Na₂Ca₂VRhF₁₂ (space group P1) was studied in ML-r2SCAN+U, where its effective mass of holes equals 38 mₑ.
Within ML-r2SCAN+rVV10 with HSE06 band edges, the YMg(100) (Pm3̄m)/LiO(0001) (P6₃/mmc) interface (remark: this method failed a lab check) is found to have an Ec − EF at the interface of 1.82 eV.
Within ML-r2SCAN with HSE06's shift, amorphous 35GeO₂-35SiO₂-18WO₃-12SnO₂ (mol%) (remark: a learned potential made the glass; this method failed a lab check) is found to have a predicted band gap energy by the Tauc method of 4.56 eV.
Within ML-r2SCAN, K₄ThMo₄O₁₆ (space group I4₁/a) (absolute temperature 300 K) is found to have a kL (no isotope scattering) of 0.85 W/m·K.
amorphous As₂₇Ge₁₅Se₄₆Te₁₂ was studied in ML-r2SCAN+D3 (remark: a learned potential made the glass), where its formation energy equals -0.05 eV atom⁻¹.
Within ML-r2SCAN, AuCu on diamond(001) is found to have a γ_int of 4.56 J m⁻².
Ba₂TbAu₃O₈ (space group P4/mmm) was studied in ML-r2SCAN+U and HSE06, where its ε(0) equals 12.3.
Within ML-r2SCAN+rVV10 with HSE06 band edges, a missing bismuth atom (v(Bi)) in CaMg₂BiAs (space group P3m1) (under the most favorable growth conditions for the defect) (remark: further charges may be stable) is found to have a formation energy with the Fermi level at midgap of 1.45 eV.